# ML estimates for materials that may not exist (not first-principles results)

NaSrGaO3 (No. 9), T/K = 300 by ML-r2SCAN meta-GGA => phonon thermal conductivity of the isotopically pure crystal 2.68 W m⁻¹ K⁻¹
La12NbSb3O28 (No. 12), temperature: 300 by ML-r2SCAN meta-GGA => r2SCAN-BTE orientationally averaged lattice thermal conductivity at room temperature in the isotopically pure limit 2.82 W m⁻¹ K⁻¹
Mn3NbTe2Se2 (No. 66), T/K = 300 by ML-r2SCAN+rVV10 => phonon thermal conductivity of the isotopically pure crystal 2.80 W m⁻¹ K⁻¹
Lu211 (BaLu2CuO5) (No. 62), temperature: 300 by ML-r2SCAN meta-GGA => r2SCAN-BTE orientationally averaged lattice thermal conductivity at room temperature in the isotopically pure limit 4.2 W m⁻¹ K⁻¹